Surrogate-model predictions for real and hypothetical materials (not simulated directly).

the Y0.5Bi0.5Al0.5Lu0.5O3–PbSnO3 heterointerface, (001) orientation, at the in-plane lattice constant of PbSnO3 was studied in an ML model of a dielectric-dependent hybrid + SOC (remark: this method failed a lab check), where its hole barrier from Y0.5Bi0.5Al0.5Lu0.5O3 into PbSnO3 equals 0.2 eV. the Sr0.5Pb0.5SnO3–Sr0.5Pb0.5Zr0.75Ti0.25O3 heterointerface, (001) orientation, at the in-plane lattice constant of LaScO3 was studied in an ML model of a dielectric-dependent hybrid + SOC (remark: this method failed a lab check), where its hole barrier from Sr0.5Pb0.5SnO3 into Sr0.5Pb0.5Zr0.75Ti0.25O3 equals -0.4 eV. Ca0.5Pb0.5HfO3/Sr0.5Pb0.5SnO3 on KNbO3(001) was studied in an ML model of a dielectric-dependent hybrid + SOC (remark: this method failed a lab check), where its hole barrier from Ca0.5Pb0.5HfO3 into Sr0.5Pb0.5SnO3 equals 0.6 eV. the SrSnO3–NaSbO3 heterointerface, (001) orientation, at the in-plane lattice constant of Sr0.5Ca0.5Zr0.5Ti0.5O3 was studied in an ML model of a dielectric-dependent hybrid + SOC (remark: this method failed a lab check), where its hole barrier from SrSnO3 into NaSbO3 equals 0.0 eV.